Estimates, from a fitted model

compound | ML-estimated formation enthalpy [eV atom⁻¹]
Ag2Si2O5 = -2.12
Sb3Pb = -0.04
AlB2-type ErSi2 = -0.55
SeF6 = -1.62
Cr3Ge2 = -0.12
Lu2Sn2H5NO8 = -1.93
Zr2Pt3 = -1.10
Pnma Sn4Sb5 = -0.06